Properties predicted by machine learning for possibly hypothetical materials (not simulated directly):

When Al1 Au1 V1 [P-62c, hexagonal] is calculated with ML-DFT-r2SCAN, the G is 54 GPa. When Ba1 Pd2 [Pnma, orthorhombic] is calculated with ML-DFT-r2SCAN, the G is 21.0 GPa. When Hg2 Mg1 O6 Te1 [R32, rhombohedral] is calculated with ML-DFT-r2SCAN, the G is 39.9 GPa. We ran ML-DFT-r2SCAN on TmZr2Ir9 [P4/mmm] and found that its G is 144 GPa. We ran ML-DFT-r2SCAN on CuNiB2 [Pmn21] and found that its G is 96 GPa. When C2 Ca2 Nb2 O11 [Pna21, orthorhombic] is calculated with ML-DFT-r2SCAN, the G is 43.8 GPa. We ran ML-DFT-r2SCAN on Fr2 Ge1 Mg1 [P63/mmc, hexagonal] and found that its G is 7.5 GPa. We ran ML-DFT-r2SCAN on Ag1 Au1 Ca1 Sc1 [P4mm, tetragonal] and found that its G is 26.6 GPa. When La2 Mg1 Ni6 [P-3m1, trigonal] is calculated with ML-DFT-r2SCAN, the G is 35.6 GPa. We ran ML-DFT-r2SCAN on Ga1 Ge3 Nb2 Pd4 Rh2 Ta2 [Cm, monoclinic] and found that its G is 66 GPa. We ran ML-DFT-r2SCAN on As8 Be3 Hg2 Mg7 [Pmm2, orthorhombic] and found that its G is 33.1 GPa. We ran ML-DFT-r2SCAN on As3 Ba5 Cu1 [P63/mcm, hexagonal] and found that its G is 18.1 GPa.